{"formula": "ordered Hf₀.₆₂₅Ti₀.₃₇₅", "sg": "No. 193", "case": "(101̄0) slab", "xc": "ML-r2SCAN meta-GGA", "surface energy σ [J/m²]": 2.00}